Rough figures, taken from calculations and perturbed at random.

Estimated binding energy (positive if they attract) (between neutral defects) for Zr on In's site next to a vacancy of O in bixbyite In2O3 (Ia-3) (approximate HSE06 hybrid DFT): -0.42 eV.
Entry for Te on Sb's site next to Te on Sb's site in zinc-blende GaSb (F-43m): approximate HSE06 hybrid DFT binding energy (positive if they attract) (between neutral defects) = -0.5 eV.
Within the approximate HSE06 hybrid DFT approximation, the binding energy (positive if they attract) (between neutral defects) for the B_{Si}–Oᵢ pair in 4H-SiC (P6₃mc, No. 186) (remark: B_Si–O_i can rearrange into a lower defect) takes the value about 2.0 eV.
Applied to the Sr_{Zr}–Hᵢ pair in monoclinic ZrO₂ (remark: the host may rearrange around Sr_Zr(0)), approximate HSE06 hybrid DFT gives the binding energy (positive if they attract) (between neutral defects) as about 4.24 eV.
